FeSeBr7 (space group P4/mmm) by ML-HSE06 hybrid DFT => electronic permittivity 4.6
YNi–Si(110) interface, with Se segregation by ML-r2SCAN meta-GGA => interface energy -1.1 J/m²